Throughout this document, values are a machine-learned model's estimates of what the named functional would produce, not calculations or measurements. Some random noise has been added.

Going by ML-predicted r²SCAN, the interface segregation energy for an interface between NiSi2 and Ge (110) containing a substitutional B atom (remark: an idealized interface) should be about -0.2 eV.
Note that the ML-predicted r²SCAN segregation energy (dopant energy at the best interface site minus that inside the semiconductor) for one Hf atom in an interstitial position at the boundary between Si (001) and a film of Na (bcc) (remark: an idealized interface) is about -1.7 eV.
In the ML-predicted r²SCAN description of the Cu_i defect at the Ge (001) face beneath a layer of TiB2 (remark: an idealized interface), the interfacial segregation energy is about -2.10 eV.
For As on the Cu site complexed with S on the O site in cuprite (Cu2O), ML-predicted HSE06 gives the E_bind (neutral defects, energy cost of separating the pair) as about 0.4 eV.
If ML-predicted HSE06 is used for the vacancy-dopant cluster MgC2V in Ge, the resulting total association energy (energy released when the vacancy and all dopants come together, all species neutral) is 2.5 eV.
In ML-predicted r²SCAN, the relaxed interfacial work of separation associated with an overlayer of Pb (111) on MoSi2 (001) with Mg at a dose of 1.1e15 cm^-2 at the buried interface (remark: not checked against measurements) is 1.18 J/m².
What does ML-predicted HSE06 give for the attachment energy (one extra neutral interstitial joining a neutral cluster, positive if bound) of C at an interstitial site added to a vacancy decorated with two Be on adjacent substitutional sites in diamond-cubic Ge (Fd-3m)? 4.63 eV.
Applied to the Sn (100)/B-terminated ScB2 (0001) boundary decorated with 6.3 atoms of F per square nanometre (remark: not checked against measurements), ML-predicted r²SCAN gives the separation energy per unit area (after relaxation, impurity kept on the side that minimizes the energy) as 1.3 J/m².
